| compound | symmetry | system | method | surface energy per unit area [J m⁻²] |
|---|---|---|---|---|
| Cd3ZnTe4 | P-43m | (100) surface | ML-DFT-r2SCAN | 0.35 |